Task: estimate the ML-r2SCAN+U result for tetragonal HgFeMoO4 in I-4m2, #119.
Answer: formation energy from the elements -1.49 eV atom⁻¹

Q: What does ML-HSE06+D3 give for Cu(NO2)F3 in P63/m?
A: The formation energy from the elements is -0.91 eV atom⁻¹.

Q: What does ML-r²SCAN give for tetragonal Mn2Pt9Bi in P4/mmm, #123?
A: The formation energy from the elements is -0.35 eV atom⁻¹.

Q: What does ML-r2SCAN+rVV10 give for cubic ordered YSe0.75S0.25 in Pm-3m, #221?
A: The formation energy from the elements is -2.11 eV atom⁻¹.